compound & space group & functional & room-temperature resistivity [uOhm cm] \\
\hline
SrBa2Si2 & I4/mmm & ML-r²SCAN & 119 \\
Zr6Te3C2Se3 & #51 & ML-r²SCAN & 79 \\
Ba2SrMgIr9O22 & #123 & ML-r²SCAN & 42.6 \\
scandium iron gallium carbide (Sc2Fe2Ga2C) & #12 & ML-r²SCAN & 49 \\
Ba2Bi & I4/mmm & ML-r²SCAN & 140 \\
tantalum boride (Ta3B2) & #166 & ML-r²SCAN & 8.3 \\
RuNb15N16 & Fmm2 & ML-r²SCAN & 43.2 \\
Rb2Li3AlSiGe2 & #63 & ML-r²SCAN & 58 \\
YMgIn intermetallic & #148 & ML-r²SCAN & 44.6 \\
erbium zinc boride (Er2ZnB3) & #63 & ML-r²SCAN & 29.5 \\
silver boride (Ag5B2) & #72 & ML-r²SCAN & 13.8 \\
SmRhGa intermetallic & #62 & ML-r²SCAN & 59 \\
Ir3Sb2 & Pnma & ML-GGA-PBEsol & 71 \\
Sr2NiPdAu & Pmmm & ML-PBEsol with spin–orbit coupling & 13.5 \\
thallium mercury oxide (Tl3HgO4) & #221 & ML-r²SCAN & 35.5 \\
SCoGe & #62 & ML-GGA-PBEsol & 61 \\
Ga13Ni4GeB2 & #69 & ML-r²SCAN & 33.7 \\
HfAuSn intermetallic & #186 & ML-PBEsol with spin–orbit coupling & 83 \\
AlGeB & #2 & ML-PBEsol with spin–orbit coupling & 16.0 \\
hafnium molybdenum carbide (HfMoC2) & #166 & ML-GGA-PBEsol & 45.5 \\
Cr3TiSn5 intermetallic & #193 & ML-r²SCAN & 82 \\
tantalum titanium silicide (TaTi17Si9) & #97 & ML-PBEsol with spin–orbit coupling & 103 \\
Be7Al3Ir2Rh4 & P21/c & ML-r²SCAN & 8.3 \\
CaRu2O5 & Immm & ML-r²SCAN & 44.8 \\